## Ca2InGeSe4 (I-4)
ML-r2SCAN+rVV10 results
interband ε2 (2 eV): 2.36